Surrogate-model predictions

1. zinc-blende AlAs, iodine–vacancy defect pair (IAs–VAl): ML-predicted HSE06 binding energy (positive if they attract) (Fermi level at mid-gap) 2.69 eV
2. fluorite CaF2, lithium–manganese defect pair (Li_i–Mn_i): ML-HSE06 binding energy (positive if they attract) (Li_i(+1) + Mn_i(+3) → Li_i–Mn_i(+4)) -0.97 eV
3. ZB InP, silicon–strontium defect pair (SiIn–SrIn): surrogate HSE06 binding energy (positive if they attract) (between neutral defects) 1.86 eV
4. cubic Ge in #227, cobalt hopping between interstitial positions, diamond-cubic, charge state 0: estimated r2SCAN migration barrier 0.15 eV
5. tetragonal SrTiO3, hafnium–manganese defect pair (Hf_Ti–Mn_i): estimated HSE06 binding energy (positive if they attract) (between neutral defects) -0.05 eV
6. m-HfO2, carbon–fluorine defect pair (C_Hf–F_i): ML-HSE06 binding energy (positive if they attract) (C_Hf(-4) + F_i(-1) → C_Hf–F_i(-5)) -0.16 eV
7. monoclinic ordered Hf0.5Zr0.5O2 in #7, phosphorus–titanium defect pair (PO–TiZr), an ordered alloy: ML-estimated HSE06 binding energy (positive if they attract) (P_O(+5) + Ti_Zr(0) → P_O–Ti_Zr(+5)) 1.41 eV
8. theta-Al2O3, iodine–silicon defect pair (IO–SiAl): surrogate HSE06 binding energy (positive if they attract) (Fermi level at the conduction band's bottom) 1.27 eV
9. bixbyite In2O3, carbon–manganese defect pair (CIn–MnIn): ML-predicted HSE06 binding energy (positive if they attract) (C_In(+1) + Mn_In(+1) → C_In–Mn_In(+2)) 0.29 eV
10. InGaZnO4 in P2/m, Ca on Ga's site next to interstitial Zn, an ordered alloy: estimated HSE06 (remark: shallow levels aren't counted) transition level above valence band (+2/+1) 0.49 eV
11. 4H-SiC, carbon–sodium defect pair (C_Si–Na_i): ML-HSE06 binding energy (positive if they attract) (between neutral defects) 0.41 eV
12. tetragonal SnO, zirconium–chlorine defect pair (Zr_Sn–Cl_i): ML-HSE06 binding energy (positive if they attract) (Fermi level at mid-gap) 0.44 eV
13. zinc-blende ZnS in F-43m, P on S's site next to Si on S's site: estimated HSE06 (remark: shallow levels aren't counted) transition level above valence band (-2/-3) 2.57 eV
14. beta-Ga2O3 in C2/m, Cl on O's site next to interstitial N: ML-HSE06 binding energy (positive if they attract) (Cl_O(+1) + N_i(+1) → Cl_O–N_i(+2)) -0.82 eV
15. 2H-WS2 in P63/mmc, Ti on W's site next to interstitial F: ML-HSE06 (remark: shallow levels aren't counted) transition level above valence band (-1/-2) 0.74 eV
16. trigonal SiO2 in #154, niobium hopping between interstitial positions, α-quartz, charge state +2: ML-predicted r2SCAN migration barrier 0.64 eV